Machine-learning estimates, not calculations

## θ-Al2O3, hydrogen atom at an interstitial site beside an iron atom at an interstitial site
ML-HSE06 results
remark: shallow levels aren't counted
ε(0/-1) − E_V: 5.34 eV

## monoclinic HfO2, complex of Ag at a Hf site and an extra, interstitial Cu atom
estimated HSE06 results
binding energy of the 0 complex: 2.05 eV

## 3C-SiC (space group F-43m), Ni on C's site next to interstitial C
estimated HSE06 results
remark: shallow levels aren't counted
transition level above valence band (+2/+1): 0.75 eV

## wurtzite GaN, Sr atom occupying a Ga site beside P replacing a N atom
ML-predicted HSE06 results
neutral binding energy: 0.08 eV

## ZB InP, Mg on In's site next to Ta on In's site
ML-HSE06 results
energy lowering upon pairing, Mg_In(-1) + Ta_In(+1) → Mg_In–Ta_In(0): 0.3 eV

## TiO2 (space group P42/mnm), migration of interstitial manganese, rutile, charge +3
estimated r2SCAN results
migration barrier: 1.02 eV

## α-quartz SiO2, nearest-neighbour pair of one Nb atom in place of a host Si atom and one Fe atom in place of a host Si atom
estimated HSE06 results
remark: shallow levels aren't counted
thermodynamic +2/+1 level above the valence band: 0.05 eV

## monoclinic ZrO2, Cr_i interstitial beside a F atom occupying an O site
ML-HSE06 results
charge-neutral pair binding energy: 0.68 eV

## HfSiO4 (space group I41/amd), Ar atom at an interstitial site, q = 0, zircon-type
ML-predicted r2SCAN results
migration energy: 0.17 eV

## hexagonal La2O3, P_O-V_O pair, q = +1
estimated r2SCAN results
activation energy for migration: 1.62 eV